Task: estimate the ML-DFT-r2SCAN result for LaScAg2Al2 (space group Imm2).
Answer: L* (CIELAB colour) 77.4

Task: estimate the ML-DFT-r2SCAN result for YMo6S8 (space group R-3).
Answer: L* (CIELAB colour) 73.3

Q: What does ML-DFT-r2SCAN give for SrCaTa2In2 (space group P-3m1)?
A: The L* (CIELAB colour) is 76.4.

Task: estimate the ML-DFT-r2SCAN result for V5Ti5Ge6 (space group Amm2).
Answer: L* (CIELAB colour) 77.6

Q: What does ML-r2SCAN+U give for NiRhO4 (space group I41md)?
A: The L* (CIELAB colour) is 66.8.

Q: What does ML-DFT-r2SCAN give for Be12Cu45Sn4Au5 (space group P-6)?
A: The L* (CIELAB colour) is 84.2.

Task: estimate the ML-DFT-r2SCAN result for TaRhMg2 (space group P4/mmm).
Answer: L* (CIELAB colour) 80.5

Q: What does ML-DFT-r2SCAN give for Ba5Sn4 (space group C2/m)?
A: The L* (CIELAB colour) is 72.8.

Q: What does ML-DFT-r2SCAN give for La2In2Sn (space group C2/c)?
A: The L* (CIELAB colour) is 77.5.

Task: estimate the ML-DFT-r2SCAN result for Ni2AlGaN (space group P4/mmm).
Answer: L* (CIELAB colour) 70.1

Task: estimate the ML-DFT-r2SCAN result for PdInSb (space group P4/nmm).
Answer: L* (CIELAB colour) 82.6

Task: estimate the ML-DFT-r2SCAN result for La4Pd7Pt7 (space group Pmm2).
Answer: L* (CIELAB colour) 80.0